# Approximate values from a learned model for possibly hypothetical materials (not simulated directly)

With ML-r2SCAN+D4, we obtain for aluminum yttrium selenide (Al2YSe) (R3m) a mass per unit volume of 4.14 g/cc.